To the reader: each result here is what a machine-learned model estimates the named functional would give, not a calculation or measurement. Some random noise has been added.

For the work of separation (relaxed, with the impurity staying on whichever surface gives the lower energy) of the Bi(0001)/BaO-terminated BaTiO3(001) interface with S at a coverage of 1 ML (remark: this method failed a lab check: a work of adhesion's change between two substrates), estimated r²SCAN+rVV10 yields about 0.29 J/m².
The entry for the In(101)-on-Ta2O5(111) interface carrying H impurities at 3.0e14 cm⁻² (remark: not checked against measurements) records the estimated r2SCAN meta-GGA film-substrate work of separation (including relaxation, with the impurity remaining on the surface where it is more stable) as 0.3 J/m².
Result for a film of Ti(0001) on HfC(001) with an amount of Mn equivalent to 0.60 ML at the interface (remark: this method has passed no lab check, and failed one on pairs that react), estimated r²SCAN+rVV10 level, impurity-modified work of separation: about 4.30 J/m².
The predicted relaxed separation energy per unit area for the Sn(100)/TaSi2(10-11) interface with 3.6e14 Cl atoms per square centimetre (remark: not checked against measurements), using estimated r2SCAN meta-GGA, is 0.8 J/m².
For a system consisting of an overlayer of Sn(100) on LaGaO3(120) with S at 1/2 monolayer coverage at the buried interface (remark: not checked against measurements), the estimated r2SCAN meta-GGA separation energy per unit area (after relaxation, impurity kept on the side that minimizes the energy) is 0.43 J/m².
Note on Ca(111) in contact with B-terminated W2B(001) across an interface containing 1.67 ML of H (remark: this method has passed no lab check, and failed one on pairs that react): work of separation with estimated r²SCAN+rVV10 is 1.3 J/m².
According to estimated r²SCAN+rVV10, the relaxed film-substrate work of separation for an interface holding O impurities at 1.4e15 cm⁻² between W(110) and HfC(001) (remark: this method has passed no lab check, and failed one on pairs that react) equals 0.78 J/m².
Using estimated r2SCAN meta-GGA, we find that the relaxed separation energy per unit area for Fe(110) bonded to NiGe(210) with H at a coverage of 0.20 ML in between (remark: not checked against measurements) is 3.06 J/m².
With estimated r²SCAN+rVV10, the separation energy per unit area (after relaxation, impurity kept on the side that minimizes the energy) for AgMg(110) on Si-terminated Ti3SiC2(0001) with Zr impurities at 1.2e15 cm⁻² where the two meet (remark: this method has passed no lab check, and failed one on pairs that react) is 2.8 J/m².
For the Ag(001)-on-α-cristobalite-type SiO2(111) interface carrying 9.5 atoms of H per square nanometre (remark: not checked against measurements), we find the estimated r2SCAN meta-GGA relaxed separation work to be 0.4 J/m².
For the Na(110)/Sc2O3(110) interface with 10.3 atoms/nm² of Si (remark: not checked against measurements), the work of separation (relaxed, with the impurity staying on whichever surface gives the lower energy) at the estimated r2SCAN meta-GGA level of theory is 0.9 J/m².
With the estimated r2SCAN meta-GGA functional, the work of adhesion (energy per area to part the interface into relaxed surfaces, leaving the impurity where the energy is lower) for an overlayer of RuAl(110) on β-silicon nitride-type Si3N4(10-10) with an amount of S equivalent to 0.39 ML at the buried interface (remark: not checked against measurements) works out to 0.29 J/m².
